Predictions of a model fitted to DFT for known or invented materials:

compound	functional	remark	formation energy [eV/atom]
amorphous scandium silicon tantalum oxynitride (Si/(Sc+Si+Ta) = 0.26, Ta/(Sc+Si+Ta) = 0.03, N/(N+O) = 0.14)	ML-r2SCAN	a learned potential made the glass	-3.1